Within ML-r²SCAN+rVV10, Ca2N/ML GeSe is found to have a unrelaxed work of separation of 2.25 J/m². Within ML-DFT-r2SCAN, tetragonal Al2MgGeAs4 (I-4) (temperature: 300) is found to have a mean lattice thermal conductivity with one isotope of each element at 300 K by the Boltzmann equation in r2SCAN of 27.2 W/(m K). a GaAs0.875P0.125/In0.1875Al0.75Ga0.0625As0.8125Sb0.1875 heterostructure, pseudomorphic on InAs(001) was studied in ML-HSE06 with spin–orbit coupling (remark: this method failed a lab check), where its electron barrier from the first layer into the second equals 0.71 eV. YAuSnSe3 (Pnma) was studied in ML-DFT-HSE06, where its predicted band gap equals 0.88 eV. BL CdC4As2H4Cl2 was studied in ML-r²SCAN+rVV10 (remark: this method failed a lab check), where its work of separation equals 0.273 J/m². amorphous GaAsSeS (atomic ratio Ga:As:Se:S = 8:54:17:21) was studied in an ML model of a learned potential, where its density equals 4.09 g/cm³. Within ML-DFT-r2SCAN, a neutral barium vacancy in tetragonal Cd8Tl3Mg4Ba8 (I4/mmm) (barium-rich environment) is found to have a formation energy of 1.62 eV. Within ML-r²SCAN+U and HSE06, orthorhombic NiDy2BaO5 (Immm) is found to have an electronic permittivity of 4.11. Within ML-DFT-r2SCAN, orthorhombic AlBiGe6O16 (Pmmn) is found to have a predicted band gap of 1.05 eV. rhombohedral TiLa2P2N6 (R-3m) was studied in ML-DFT-r2SCAN, where its shear modulus equals 93 GPa. tetragonal Au24BiInSc6 (P4/mmm) was studied in ML-DFT-r2SCAN, where its predicted band gap equals 0.00 eV. Within ML-DFT-r2SCAN, Fe46Co34Zr8B12 amorphous alloy (remark: a learned potential made the glass) is found to have a formation energy of 0.00 eV/atom. A (010) slab of monoclinic GeSm2ZrO7 (P2/c) was studied in ML-DFT-r2SCAN (remark: 4f levels left out), where its ionization energy equals 6.31 eV. Within ML-DFT-r2SCAN, monoclinic Pd2AgCa2 (C2/m) is found to have a bulk modulus of 62 GPa. Within ML-r²SCAN+rVV10, orthorhombic BiTe (Cmcm) is found to have a formation energy of -0.08 eV per atom. Within ML-DFT-r2SCAN, nickel containing dissolved manganese at 700 kelvin is found to have a free energy of segregation to grain boundaries of -0.21 eV. Within ML-HSE06 with spin–orbit coupling, an In0.25Al0.75As0.4375Sb0.5625/InAs heterostructure, pseudomorphic on GaSb(001) (remark: this method failed a lab check) is found to have a hole barrier from the first layer into the second of 0.11 eV. A neutral platinum vacancy in monoclinic Pt2Ir2Mn5Ta4Zr12 (Pc) (platinum-rich environment) was studied in ML-DFT-r2SCAN, where its formation energy equals 3.88 eV. Within ML-DFT-r2SCAN, a (001) slab of monoclinic GaTi4N (P2/m) is found to have an adsorption energy of HCOO by r2SCAN of -3.88 eV. ZnGaCN3 (Cc) (at 300 K) was studied in ML-r²SCAN+rVV10, where its isotopically pure lattice thermal conductivity equals 19.0 W/(m K). Within ML-DFT-r2SCAN, orthorhombic Hf3NaN4 (Cmmm) is found to have a predicted band gap of 0.00 eV. Sc on top of amorphous ZrO2 was studied in ML-DFT-r2SCAN (remark: a learned potential made the glass; this method failed a lab check), where its effective work function equals 3.59 eV. Within ML-DFT-r2SCAN, crystalline HfZrN2 on top of amorphous ZrO2 (remark: a learned potential made the glass; this method failed a lab check) is found to have an effective work function of 3.63 eV. Within ML-r²SCAN+rVV10, orthorhombic Ga3RbTe4 (Pbam) (remark: without LO-TO splitting) is found to have a highest zone-center phonon of 256 cm⁻¹. InP0.0625Sb0.9375/In0.125Ga0.875As0.25Sb0.75 on Zn0.125Cd0.875Te(001) was studied in ML-HSE06 with spin–orbit coupling (remark: this method failed a lab check), where its electron barrier from the first layer into the second equals -0.18 eV. Within ML-RPBE, a (102) slab of tetragonal Zr3N4Bi (P4/mmm) is found to have an adsorption energy of H by RPBE of -0.43 eV. Within ML-r²SCAN+rVV10 with HSE06 band edges, WSi2(110)/ML MoSi2N4 (remark: this method failed a lab check) is found to have an electron barrier of 0.38 eV. copper containing dissolved iron at 750 kelvin was studied in ML-DFT-r2SCAN, where its free energy of segregation to grain boundaries equals -0.14 eV. Within ML-HSE06 with spin–orbit coupling, In0.1875Al0.125Ga0.6875As0.5P0.5/AlSb on In0.5Al0.5As(001) (remark: this method failed a lab check) is found to have a hole barrier from the first layer into the second of -0.52 eV. tetragonal Ag4Mg15Y24Ca5 (P4/mmm) was studied in ML-DFT-PBEsol, where its phonon-limited resistivity at 300 K equals 101 μΩ cm. NaBiSe2 (Fd-3m) was studied in ML-r²SCAN+rVV10, where its electron effective mass equals 0.263 electron masses. Within an ML model of a dielectric-dependent hybrid with spin–orbit coupling, a NaSbO3/KTaO3 heterostructure, pseudomorphic on KTa0.25Nb0.75O3(001) (remark: this method failed a lab check) is found to have an electron barrier from the first layer into the second of 1.33 eV.